About these data: all values are estimated by a machine-learned model of the named method and are neither calculated nor measured. Some random noise has been added.

For the nearest-neighbour configuration of interstitial Cr and the N monovacancy in BN (F-43m), ML-predicted HSE06 gives the binding energy (neutral pair relative to its separate neutral parts, positive if bound) as 6.53 eV.
The ML-predicted HSE06 pair binding energy for polar orthorhombic HfO2 with one C atom in place of a host O atom sitting right next to the P_Hf substitutional defect (remark: all defects neutral) is 5.07 eV.
The table lists the ML-predicted HSE06 neutral binding energy (referenced to the two isolated neutral defects, positive if pairing is favoured) for the nearest-neighbour configuration of one Sc atom adsorbed on the sheet and Bi substituting for Mo in monolayer MoSe2 as 3.0 eV.
As for the nearest-neighbour configuration of the O monovacancy and a single Ni interstitial in rutile TiO2, the pair binding energy (energy of the isolated neutral defects minus that of the neutral pair) with ML-predicted HSE06 comes out at 0.3 eV.
Our ML-predicted HSE06 estimate of the neutral complex binding energy for the nearest-neighbour configuration of the Cl-on-O substitution and Ge on the Zr sublattice in zircon, ZrSiO4 is about 2.3 eV.
Our ML-predicted HSE06 estimate of the pair binding energy (neutral charge states, negative if unbound) for a pair of adjacent defects in tetragonal SrTiO3 comprising the Ag interstitial and one Pd atom in an interstitial position is 0.6 eV.
For a system consisting of a single O atom replacing As as a nearest neighbour of an interstitial Co atom in AlAs (F-43m), the ML-predicted HSE06 neutral binding energy (referenced to the two isolated neutral defects, positive if pairing is favoured) is 1.4 eV.
For a complex of interstitial Li and the W interstitial at nearest-neighbour separation in β-Ga2O3, the ML-predicted HSE06 neutral binding energy (referenced to the two isolated neutral defects, positive if pairing is favoured) is about -0.2 eV.
In ML-predicted HSE06, the neutral binding energy (referenced to the two isolated neutral defects, positive if pairing is favoured) associated with the 1NN complex of interstitial Mn with one In atom in place of a host Sc atom in Sc2O3 (Ia-3) is 0.73 eV.
We consider the Sc_i defect paired with interstitial Mn at nearest-neighbour distance in Sc2O3, for which the ML-predicted HSE06 defect-pair binding energy (all species neutral, positive for attraction) is about -0.10 eV.
The predicted pair binding energy (neutral charge states, negative if unbound) for substitutional La on the Cu site adjacent to an extra Pt atom between lattice sites in Cu2O (Pn-3m), using ML-predicted HSE06, is about 1.5 eV.
In the ML-predicted HSE06 description of H at a site normally held by O directly beside the Ag-on-In substitution in bixbyite In2O3, the binding energy (neutral pair relative to its separate neutral parts, positive if bound) is 1.4 eV.
Modelling the first-neighbour pair formed by the Ti_La substitutional defect and W on the La sublattice in LaAlO3 (R-3c) (remark: all defects neutral) with ML-predicted HSE06, one finds that the binding energy is about 1.1 eV.
When the As-on-S substitution immediately neighbouring a single Sb atom replacing S in ZnS is treated with ML-predicted HSE06, the pair dissociation energy (energy needed to split the neutral pair into isolated neutral defects) is 1.1 eV.
For the P-on-As substitution directly beside the In monovacancy in In0.5Ga0.5As, with In and Ga in alternate (001) planes (the real alloy is mostly random), the pair dissociation energy (energy needed to split the neutral pair into isolated neutral defects) at the ML-predicted HSE06 level of theory is 0.23 eV.
